Approximate values from a learned model:

ML-r²SCAN+U run on Sr2VO3 (space group Fddd, #70) finished: bulk modulus = 111 GPa
ML-r²SCAN+rVV10 with HSE06 band edges run on orthorhombic ScAlN2(100) [wurtzite (11-20)] with a rhombohedral BaSiF6(11-20) overlayer finished: valence offset (film less substrate) = -5.4 eV
ML-RPBE run on Sc4Ni2C5 (space group Pmm2), (110) surface finished: adsorption energy of H by RPBE = -1.0 eV
ML-DFT-r2SCAN run on Sr6CaNi4AgAs9 (space group C2/m, #12) finished: plasma energy in r2SCAN = 2.4 eV
ML-r²SCAN+rVV10 run on Cs3Ti3P7S25 (space group P63, #173), V_P⁰, P-rich conditions finished: formation energy = 2.4 eV
ML-DFT-r2SCAN run on Y8Sc7CrO24 (space group P-1, #2) finished: formation energy = -3.8 eV/atom
ML-DFT-r2SCAN run on RbSr3Gd4Ti3Ta4NbO28 (space group P2/m, #10) finished: shear modulus = 61 GPa
ML-r²SCAN+rVV10 run on perovskite NdScO3(001)/orthorhombic V2MoO8(100) stack (remark: this method failed a lab check) finished: work of separation = 2.1 J/m²
ML-r²SCAN+rVV10 run on amorphous Ga86Zr14 oxide (remark: a learned potential made the glass) finished: density = 5.3 g/cm³
ML-DFT-r2SCAN run on CaNd5Mg3 (space group P63/mcm), Nd and Mg on each other's sites, charge: 0 finished: energy to exchange two nearby atoms = 0.7 eV
ML-DFT-r2SCAN run on HfMn (space group Cmcm), (010) surface finished: surface energy = 1.8 J/m2
ML-r²SCAN+rVV10 run on 2L-TiNBr (remark: this method failed a lab check) finished: work of separation = 0.25 J/m²
ML-RPBE run on (311) Ti4Ni3Zn2 surface (space group C2/m, #12) finished: adsorption energy of C by RPBE = 1.0 eV
ML-r²SCAN with HSE06 band edges run on Ca2Sn (space group Pnma, #62), Sb_Sn (remark: further charges may be stable) finished: transition level above valence band (+1/0) = 0.4 eV
ML-r²SCAN+rVV10 run on orthorhombic PtGe(001)/cubic KMgF3(100) stack (remark: this method failed a lab check) finished: work of separation = 0.4 J/m²
ML-r²SCAN+rVV10 with HSE06 band edges run on CuInTe2 (space group I-42d, #122), Te_In, in the growth regime where the defect forms most readily (remark: further charges may be stable) finished: formation energy with Fermi level in mid gap = 1.4 eV
ML-r²SCAN+rVV10 run on trigonal SiTe2(0001)/rhombohedral YOF(0001) stack (remark: this method failed a lab check) finished: work of separation = 0.3 J/m²
ML-r²SCAN with HSE06 band edges run on Ca3In2Si3O12 (space group Ia-3d), F on O's site, in the growth that favours it most (remark: further charges may be stable) finished: formation energy with Fermi level in mid gap = 0.4 eV
ML-DFT-r2SCAN run on ZrFe2Co3 (space group Cmmm, #65) finished: formation energy = -0.2 eV/atom
ML-DFT-r2SCAN run on (211) Ag8PSe7O24 surface (space group P4/mmm, #123) finished: surface energy = 0.3 J/m2
ML-RPBE run on (10-14) ordered YTe0.5S0.5 surface (space group R-3m, #166) finished: adsorption energy of H by RPBE = -0.1 eV
ML-r²SCAN+rVV10 with HSE06 band edges run on rock-salt MgO(100) with a monoclinic CuNbO3(021) overlayer finished: valence offset (film less substrate) = 1.2 eV
ML-DFT-r2SCAN run on TiC (space group P-6m2), (20-21) surface finished: surface energy = 2.5 J/m2
ML-DFT-r2SCAN run on Hf3Zr3V3In2Fe2Rh4 (space group P4mm) finished: formation energy = -0.5 eV/atom